| crystal | space group | case | theory | remark | result |
|---|---|---|---|---|---|
| LiRh2O4 | Fd-3m | (111) surface | ML-r²SCAN | - | ΔE_H* (r2SCAN) -1.3 eV |
| Ac3N2 (10-11) | R-3c | - | an ML model of the study of adsorption in HSE06+D4 (starting from r2SCAN's structures) | - | H adsorption energy (HSE06+D4) -1.0 eV |
| YNdO3 | R3c | at 300 K | ML-r²SCAN | - | phonon thermal conductivity of the isotopically pure crystal 8 W m-1 K-1 |
| amorphous Ag0.11Sb0.33Se0.56 | - | - | ML-r2SCAN+rVV10 | a learned potential made the glass | formation energy relative to the pure elements -0.2 eV per atom |
| amorphous Sr91Mo9 oxynitride with 41% N | - | - | ML-r2SCAN+rVV10 | a learned potential made the glass | formation energy relative to the pure elements -2.0 eV per atom |
| RaCa2Pt | Cmcm | - | ML-r2SCAN+rVV10 | - | bulk elastic modulus 23 GPa |
| NbB2/c-BN(110) contact | - | - | ML-r²SCAN | - | interface energy E_int 3.9 J m⁻² |
| Bi(0001) on SrMoO4(112) (scheelite structure) | - | - | ML-r2SCAN+rVV10 with HSE06 band edges | - | Schottky barrier height for electrons 1.1 eV |
| amorphous magnesium silicon oxynitride (Si/(Mg+Si) = 0.43, N/(N+O) = 0.48) | - | - | ML-r2SCAN+rVV10 | a learned potential made the glass | formation energy relative to the pure elements -2.1 eV per atom |
| interface of Ge with Ga0.4375Al0.5625As, (001) orientation, at the in-plane lattice constant of GaAs | - | - | ML-HSE06 with spin–orbit coupling | this method failed a lab check | CBO (Al0.5625Ga0.4375As relative to Ge) 0.2 eV |
| interface of NaNbO3 with Ca0.5Ba0.5TiO3, (001) orientation, at the in-plane lattice constant of Ba0.5Pb0.5Ti0.25Ge0.75O3 | - | - | an ML model of a dielectric-dependent hybrid with spin–orbit coupling | this method failed a lab check | VBO (NaNbO3 relative to Ba0.5Ca0.5TiO3) -0.3 eV |
| KInH | R-3m | K and In on each other's sites, charge: 0 | ML-r2SCAN+rVV10 | - | formation energy of a pair of neighbouring anti-site defects 2.6 eV |
| amorphous Si0.09Sb0.45Te0.26Se0.2 | - | - | an ML model of a learned potential | - | mass density ρm 5.3 g cm⁻³ |
| LaRuIn5 | P4/mmm | - | ML-r²SCAN | - | bulk elastic modulus 73 GPa |
| NdPdGe2 (1 5 0) | Cmcm | - | ML-r²SCAN | - | workfunction 3.9 eV |
| Ba2SrAu2Ge2 | R-3m | - | ML-r2SCAN+rVV10 | - | ħω_p 2.0 eV |
| ZnGaO(BO3) | Pnma | - | ML-r²SCAN | - | effective mass of holes 2.6 m_0 |
| amorphous Ga0.13Ge0.12Te0.75 | - | - | an ML model of a learned potential | - | mass density ρm 5.4 g cm⁻³ |
| Sr2NiN2 | I4/mmm | neutral vacant N site (VN), N-rich limit | ML-r²SCAN | - | formation energy E_f 2.2 eV |
| PaIO6 | R-3 | - | ML-r²SCAN | - | estimated bandgap energy 2.8 eV |
| amorphous Zr64Zn24Ti12 oxide | - | - | ML-r²SCAN | a learned potential made the glass | dielectric constant κ (static) 23 |
| CaYCuTeSe2 | Cmcm | N on Se's site, in the growth that favours it most | ML-r2SCAN+rVV10 with HSE06 band edges | further charges may be stable | ΔHf (EF = E_VBM + Eg/2) 2.1 eV |
| MgFeRhO4 | Imma | - | ML-r2SCAN, with HSE06's ε∞ | - | total (electronic + ionic) dielectric constant 11 |
| (Rb,Pm)Ox-inserted amorphous SiO2/HfO2 (inserted cations: 75% Rb, 25% Pm) | - | - | ML-r²SCAN | a learned potential made the glass; this method failed a lab check; the HfO2 is largely crystalline | ΔVth -1.76 V |
| TiBeGa2Si3N8 | P1 | interstitial N | ML-HSE06 | further charges may be stable | acceptor ionization energy (0/-) 2.7 eV |
| ZrGa2/AlGaAs2(110) contact | - | - | ML-r²SCAN | - | interface energy E_int 0.9 J m⁻² |
| NbV2O6 (1 0 1) | P42/mnm | - | ML-PBEsol | - | surface energy 1.0 J m⁻² |
| Ag(111) deposited on B2O3(01−11) (trigonal boria structure) | - | - | ML-r2SCAN+rVV10 | this method failed a lab check | work of separation 0.3 J m⁻² |
| Ca2MgSiSnAs4 | P21/c | - | ML-r²SCAN | - | estimated bandgap energy 1.0 eV |
| TlKB2Br8 | P-3 | - | ML-r2SCAN+rVV10 | - | effective mass of holes 4 m_0 |
| Sr2BiPdO6 | P21/c | - | ML-r²SCAN | - | bulk elastic modulus 135 GPa |
| amorphous Co0.8Fe0.11B0.09 | - | - | ML-r²SCAN | a learned potential made the glass; the modulus is about 15% above a fully relaxed glass's | Young's modulus of elasticity 159 GPa |